These calculated values have been blurred a little, so none is exact

Q: What does approximate r2SCAN meta-GGA give for migration of the zinc interstitial in 3C-CSi (charge state +2)?
A: The E_mig for 3D diffusion is 1.9 eV.

Q: What does approximate HSE06 hybrid DFT give for tungsten on the hafnium site (WHf) in ferroelectric orthorhombic HfO2?
A: The (2+/+) level relative to the valence band maximum is 2.83 eV.

Task: estimate the approximate HSE06 hybrid DFT result for a carbon–zinc defect pair (CO–ZnAl) in α-Al2O3 (remark: C_O–Zn_Al(+3) has rearranged away from the named sites; C_O(+4) may not be converged).
Answer: E_b ((C_O–Zn_Al)^{3+} formed from C_O^{4+} + Zn_Al^{-}, positive if bound) 3.87 eV

Task: estimate the approximate HSE06 hybrid DFT result for a magnesium–nitrogen defect pair (MgSi–NO) in low quartz (O2Si) (remark: Mg_Si–N_O(-3) may not be converged; Mg_Si–N_O can rearrange into a lower defect).
Answer: E_b (Fermi level at the conduction band minimum, positive if bound) -2.08 eV